Surrogate-model predictions

estimated r²SCAN+rVV10 gives P63/mmc Hf(10-11) on an I-42d ZnSnP2(100) substrate (remark: this method failed a lab check: work of separation) a work of separation W_sep of 2.88 J/m2.
estimated r²SCAN+rVV10 predicts that P4/nmm Ta2Se(001) on a Pbcn V2C(110) substrate has a work of separation W_sep of 2.23 J/m2.
estimated r²SCAN+rVV10 gives Fm-3m Ir(111) on an I4/mcm Zr2Ni(110) substrate a work of separation W_sep of 6 J/m2.
estimated r²SCAN+rVV10 predicts that Cd(0001) deposited on CaF2(111) (remark: this method failed a lab check: a work of adhesion's change between two substrates) has a work of separation W_sep of 0.33 J/m2.
estimated r²SCAN+rVV10 predicts that P63/mmc La(0001) on I41/amd ScVO4(101) (remark: this method failed a lab check: work of separation) has a work of separation W_sep of 2.07 J/m2.
estimated r²SCAN+rVV10 predicts that P63/mmc Ti2AlN(0001) on Fd-3m LuRh2(110) has a work of separation W_sep of 4.89 J/m2.
estimated r²SCAN+rVV10 gives Fm-3m LaMg3(111) on Pmc21 AlGaN2(110) [wurtzite (10-10)] (remark: this method failed a lab check: work of separation) a work of separation W_sep of 2.39 J/m2.
estimated r²SCAN+rVV10 gives Pnma PtGe(001) on Ibam V6Si5(110) a work of separation W_sep of 2.83 J/m2.
estimated r²SCAN+rVV10 predicts that Pm-3m ZrIr3(110) on P4/mbm Ta3B2(110) has a work of separation W_sep of 5.81 J/m2.
estimated r²SCAN+rVV10 predicts that Fm-3m ZrC(100) on a P-3m1 SrMg2Bi2(10-11) substrate (remark: this method failed a lab check: work of separation) has a work of separation W_sep of 0.88 J/m2.
estimated r²SCAN+rVV10 predicts that Cmcm ZrGe2(010) on an I4/mmm NbGa3(101) substrate has a work of separation W_sep of 2.78 J/m2.
estimated r²SCAN+rVV10 predicts that Pnma YCuS2(100) on a Pm-3m CsBr(100) substrate has a work of separation W_sep of 0.66 J/m2.